A fitted model's guesses for known or invented materials (not first-principles results)

Formula; Space group; Case; Theory; Remark; Result
GaSb0.3125As0.6875/InP heterojunction on a (001) In0.375Al0.625As substrate; -; -; ML-HSE06+SOC; this method failed a lab check; valence band lineup (GaAs0.6875Sb0.3125 measured from InP) 0.72 eV
NbRh on an AlGaAs2(001) substrate; -; -; ML-r2SCAN with HSE06 band edges; this method failed a lab check; ΦBn 0.86 eV
P3Ru; P-1; S_P center; ML-r2SCAN with HSE06 band edges; further charges may be stable; transition level ε(+/0) measured from the VBM 1.82 eV
DyMg2InS5; P1; -; ML-r2SCANh; -; ΔHf -1.63 eV per atom
Hf2Cu on a SiGe(001) substrate; -; -; ML-r2SCAN with HSE06 band edges; this method failed a lab check; ΦBn 0.48 eV
BaCu2O2; I41/amd; C_O center; ML-r2SCAN with HSE06 band edges; further charges may be stable; transition level ε(0/−) measured from the VBM 1.88 eV
amorphous SiB0.075C0.075N0.1 (density 2.429 g/cm³); -; -; ML-r2SCAN+rVV10; a learned potential made the glass; ΔEf 0.15 eV per atom
Pnma PtGe(101)/Fm-3m CdF2(110) stack, lattice match 2; -; -; ML-r2SCAN+rVV10 with HSE06 band edges; this method failed a lab check; ΦBn 0.95 eV
MgZr3Pt12; P4/mmm; (110) surface; ML-r2SCAN meta-GGA; -; surface formation energy 2.26 J/m2
IrSn on β-Ga2O3(001); -; -; ML-r2SCAN with HSE06 band edges; this method failed a lab check; ΦBn 0.98 eV
La in Pt at 550 K; -; -; ML-r2SCAN meta-GGA; -; intergranular segregation free energy -1.41 eV
erbium orthophosphate; I41/a; -; ML-r2SCAN meta-GGA; without LO-TO splitting; highest Γ-point phonon frequency 1029 cm^-1